formula	symmetry	system	functional	remark	result
Pt4AuMn5(20-3) slab	C2/m, no. 12	-	ML-DFT-r2SCAN	-	work function 4.5 eV
LaGaO3/AgNbO3 on a (001) Sr0.5Pb0.5Zr0.25Ge0.75O3 substrate	-	-	an ML model of a dielectric-dependent hybrid+SOC	this method failed a lab check	hole barrier from the first layer into the second -0.9 eV
TlMgKF4	Cmm2, no. 35	-	ML-r²SCAN+rVV10	-	mean electron mass 0.7 electron masses
CoAgS2	P6_3/mmc, no. 194	T/K = 300	ML-r²SCAN+rVV10	-	isotopically pure lattice thermal conductivity 25 W/(m K)
amorphous In68Sn24P8 oxide	-	-	ML-r²SCAN+rVV10	a learned potential made the glass	formation energy -1.9 eV/atom
SbS2	C2/m, no. 12	Cl_S center, in the growth limit that most favours this defect	ML-r²SCAN+rVV10 with HSE06 band edges	further charges may be stable	formation energy with Fermi level in mid gap 0.6 eV
β-Ga2O3/β-Al0.5In0.5GaO3 on a (010) β-AlIn0.25Ga0.75O3 substrate	-	-	an ML model of a dielectric-dependent hybrid+SOC	this method failed a lab check	hole barrier from the first layer into the second -0.3 eV
ML GaSe/As(0001) interface	-	-	ML-r²SCAN+rVV10 with HSE06 band edges	this method failed a lab check	electron barrier 1.0 eV